tetragonal In1 Pt1 Sc2 [P4/mmm]
functional: ML-r2SCAN meta-GGA
spin-orbit-corrected cohesive energy E_coh: 4.76 eV/atom

orthorhombic La1 Pd5 Sn2 [Immm]
functional: ML-r2SCAN meta-GGA
spin-orbit-corrected cohesive energy E_coh: 4.47 eV/atom

monoclinic Mo1 N3 Th5 [C2/m]
functional: ML-r2SCAN meta-GGA
spin-orbit-corrected cohesive energy E_coh: 6.41 eV/atom

tetragonal Ag2 Be3 S5 Sn1 Te1 [I-42m]
functional: ML-r²SCAN+rVV10
spin-orbit-corrected cohesive energy E_coh: 3.85 eV/atom